Estimates for ideal, clean interfaces

film of fcc Pd(100) on tetragonal TaAs(103) by estimated r²SCAN+rVV10 → work of interfacial separation 3.27 J m-2
P63/mmc Zn(0001) on P-3m1 TiS2(0001) by estimated r²SCAN+rVV10 (remark: this method failed a lab check: work of separation) → work of interfacial separation 0.82 J m-2
film of fcc Au(100) on α-MoB(001) by estimated r²SCAN+rVV10 → work of interfacial separation 2.76 J m-2
film of orthorhombic Ir2Si(010) on tetragonal NbPd3(001) by estimated r²SCAN+rVV10 → work of interfacial separation 5.1 J m-2
Pm-3m ThTe(110) on R-3m Ba3P2O8(0001) by estimated r²SCAN+rVV10 (remark: this method failed a lab check: work of separation) → work of interfacial separation 0.55 J m-2
film of cubic RhSi(111) on body-centered tetragonal In(110) by estimated r²SCAN+rVV10 → work of interfacial separation 2.55 J m-2
film of tetragonal NbP(001) on hexagonal WSe2(0001) by estimated r²SCAN+rVV10 (remark: this method failed a lab check: work of separation) → work of interfacial separation 1.5 J m-2
Fm-3m Al(111) on Im-3m Li(100) by estimated r²SCAN+rVV10 → work of interfacial separation 1.29 J m-2
film of tetragonal Cr5B3(001) on orthorhombic perovskite NaMgF3(010) by estimated r²SCAN+rVV10 (remark: this method failed a lab check: work of separation) → work of interfacial separation 1.7 J m-2
film of pyrite-type CuS2(110) on monoclinic Pt5Se4(001) by estimated r²SCAN+rVV10 → work of interfacial separation 0.73 J m-2
Fm-3m Au(111) on F-43m AgI(110) by estimated r²SCAN+rVV10 (remark: this method failed a lab check: work of separation) → work of interfacial separation 0.81 J m-2
film of cubic Ir3Ge7(100) on L21 Co2MnAl(100) by estimated r²SCAN+rVV10 → work of interfacial separation 3.13 J m-2
film of tetragonal Ba4As2O(001) on cubic GeTe(100) by estimated r²SCAN+rVV10 → work of interfacial separation 0.86 J m-2
film of hexagonal Ti2InN(0001) on hexagonal Co(0001) by estimated r²SCAN+rVV10 → work of interfacial separation 5.39 J m-2
film of fluorite-type PrH2(111) on tetragonal MgSiAs2(110) by estimated r²SCAN+rVV10 (remark: this method failed a lab check: work of separation) → work of interfacial separation 1.27 J m-2
Pnma BaH2(001) on Fm-3m LaP(100) by estimated r²SCAN+rVV10 → work of interfacial separation 0.75 J m-2